Machine-learning estimates, not calculations

According to estimated r²SCAN+rVV10, CrSb (0001) [P63/mmc] on DyH2 (111) [Fm-3m] has a work of separation of 1.8 J/m².